ML estimates for real and hypothetical materials:

We ran ML-DFT-r2SCAN on MnPtGa (10-12) (P63/mmc, hexagonal) and found that its work function is 4.52 eV. When WAs (101) (Pnma, orthorhombic) is calculated with ML-DFT-r2SCAN, the adsorption energy of O by r2SCAN is -0.88 eV. We ran ML-DFT-r2SCAN on Ti6Hg6C5 (0001) (P-3m1, trigonal) and found that its surface energy is 0.45 J/m². We ran ML-DFT-HSE06 on C12H18Cl4N2OZn (P-1) and found that its electronic permittivity is 2.70. We ran ML-r2SCAN with hybrid band edges on a-Y0.6Si0.4O1.7 deposited on MoS2 monolayer (remark: a learned potential made the glass; this method failed a lab check) and found that its electron barrier is 3.17 eV. We ran ML-DFT-r2SCAN on amorphous Sc44Mg32Si24 oxide (remark: a learned potential made the glass) and found that its formation energy is -3.25 eV/atom. We ran ML-r2SCAN+rVV10 on a stack of two Nb3TeI7 monolayers (remark: this method failed a lab check) and found that its work of separation is 0.259 J/m². When CuAu(101) on LiGaO2(100) (β-NaFeO2 structure) is calculated with ML-r2SCAN+rVV10 (remark: this method failed a lab check), the work of separation is 1.48 J/m². We ran ML-DFT-r2SCAN on PdSiSe3 (P4122, tetragonal) (remark: without LO-TO splitting) and found that its top optical phonon is 465 cm⁻¹. We ran ML-r2SCAN+rVV10 on TlCl4 (P-1, triclinic) and found that its mean electron mass is 1.63 electron masses. We ran ML-GW (G0W0 from r2SCAN) on B2S3 (Cc) and found that its predicted band gap is 3.54 eV. We ran ML-DFT-r2SCAN on Al5Ga5Pb6Se21 (C2/m, monoclinic) and found that its energy of formation is -0.78 eV per atom. When Cr2MnZnN (P4/mmm, tetragonal) is calculated with ML-DFT-PBEsol, the predicted band gap is 0.00 eV. We ran ML-r2SCAN+rVV10 on Pm-3n Mo3Si(110) on P2/c GdTaO4(001) (remark: this method failed a lab check) and found that its work of separation is 2.08 J/m². When the YC2–GaSb (001) interface is calculated with ML-r2SCAN with HSE06 band edges (remark: this method failed a lab check), the electron barrier is 0.18 eV. We ran ML-DFT-HSE06 on a boron-on-silicon substitution in SiC (silicon carbide) (P63mc, hexagonal) (remark: further charges may be stable) and found that its transition level above valence band (0/-1) is 0.28 eV.